PdNi3Cr3 (#57) by ML-r2SCAN → interband ε2 (0.75 eV) 62